Surrogate-model predictions

Formula & Functional & Remark & Work of separation W$_{sep}$ [J/m^2] \\
\hline
P63/mcm Ti5Si3(10-11) on Pnma Pt2Ge3(100) & ML-estimated r2SCAN+rVV10 & - & 3.85 \\
MnAs(10-10)/Ni$_{3}$Sn$_{4}$(20-1) junction & ML-estimated r2SCAN+rVV10 & - & 1.66 \\
Zr(0001) coating on fluorite-type NiSi$_{2}$(111) & ML-estimated r2SCAN+rVV10 & this method has passed no lab check, and failed one on pairs that react & 3.66 \\
Co$_{2}$MnSn(100)/Ni$_{3}$S$_{2}$(10-11) junction & ML-estimated r2SCAN+rVV10 & - & 3.11 \\
Fm-3m ScAs(100) on I4mm BaSrTi2O6(110) [perovskite (100)] & ML-estimated r2SCAN+rVV10 & this method failed a lab check: work of separation & 1.79 \\
Th$_{2}$N$_{2}$Te(101)/RbDyS$_{2}$(0001) junction & ML-estimated r2SCAN+rVV10 & - & 0.75 \\
NiS(10-11)/NiSi$_{2}$(111) junction & ML-estimated r2SCAN+rVV10 & - & 1.6 \\
TmMg(100)/KBr(100) junction & ML-estimated r2SCAN+rVV10 & this method failed a lab check: work of separation & 0.37 \\
Pnma LaRhO3(100) on Pnma NdScO3(100) & ML-estimated r2SCAN+rVV10 & - & 3.17 \\
R-3m Bi4Se3(0001) on I4/mmm TiGa3(101) & ML-estimated r2SCAN+rVV10 & - & 1.15 \\
Cmcm TaB(010) on Pnma Pt3Ge2(100) & ML-estimated r2SCAN+rVV10 & - & 4.69 \\
Im-3m Nb(110) on P-4m2 AlInP2(100) [zincblende (110)] & ML-estimated r2SCAN+rVV10 & this method failed a lab check: work of separation & 2.62 \\
Ta(110) on CaWO4(112) (scheelite structure) & ML-estimated r2SCAN+rVV10 & this method failed a lab check: a work of adhesion's change between two substrates & 1.8 \\
Co(0001) coating on GeO$_{2}$(100) (rutile type) & ML-estimated r2SCAN+rVV10 & this method failed a lab check: a work of adhesion's change between two substrates & 1.35 \\
TiO$_{2}$(100) (P4$_{2}$/mnm)/SnNb$_{2}$O$_{6}$(001) junction & ML-estimated r2SCAN+rVV10 & - & 0.6 \\
Nb$_{2}$AlC(0001)/Bi$_{2}$Te$_{3}$(0001) junction & ML-estimated r2SCAN+rVV10 & this method failed a lab check: work of separation & 2.41 \\
P63/mmc Ti2AlN(0001) on R-3m CuCrO2(1-102) & ML-estimated r2SCAN+rVV10 & this method failed a lab check: work of separation & 3.93 \\
Sc(0001) on Li2O(110) (antifluorite structure) & ML-estimated r2SCAN+rVV10 & this method failed a lab check: a work of adhesion's change between two substrates & 1.62 \\
Ti$_{5}$Si$_{3}$(0001)/cubic ZrO$_{2}$(111) junction & ML-estimated r2SCAN+rVV10 & this method failed a lab check: work of separation & 1.83 \\
LuNbO$_{4}$(110)/Nd$_{2}$O$_{2}$Se(01-11) junction & ML-estimated r2SCAN+rVV10 & - & 1.11 \\
Ir$_{3}$Ge$_{7}$(100)/NdSF(001) junction & ML-estimated r2SCAN+rVV10 & this method failed a lab check: work of separation & 0.97 \\
MoSe$_{2}$(0001)/CaPdF$_{6}$(01-12) junction & ML-estimated r2SCAN+rVV10 & - & 0.3 \\
CuAl(001)/InGaP$_{2}$(001) [zincblende (100)] junction & ML-estimated r2SCAN+rVV10 & this method failed a lab check: work of separation & 1.72 \\
Mg$_{2}$SiO$_{4}$(101)/BaHfN$_{2}$(001) junction & ML-estimated r2SCAN+rVV10 & - & 1.68 \\
MnAs(10-10)/Mo$_{5}$Si$_{3}$(101) junction & ML-estimated r2SCAN+rVV10 & - & 2.5 \\
PtS$_{2}$(0001)/Bi$_{2}$Te$_{2}$S(0001) junction & ML-estimated r2SCAN+rVV10 & - & 0.27 \\
P63/mmc Hf2S(0001) on P-6m2 MoC(11-20) & ML-estimated r2SCAN+rVV10 & - & 4.83 \\
BaH$_{2}$(001)/Y$_{2}$SiO$_{5}$(10-1) junction & ML-estimated r2SCAN+rVV10 & - & 1.01 \\
Zr$_{5}$Te$_{4}$(110)/CaHCl(001) junction & ML-estimated r2SCAN+rVV10 & this method failed a lab check: work of separation & 0.38 \\
Pd$_{5}$B$_{2}$(100)/TiSb$_{2}$(112) junction & ML-estimated r2SCAN+rVV10 & - & 2.55 \\
Cu$_{3}$Au(111) coating on B-terminated aluminium diboride-type ScB$_{2}$(11−21) & ML-estimated r2SCAN+rVV10 & this method has passed no lab check, and failed one on pairs that react & 3.31 \\
P4₂/mcm AgTaF₆(001) on top of P6₃/mmc BaNiO₃(11-20) & ML-estimated r2SCAN+rVV10 & - & 1 \\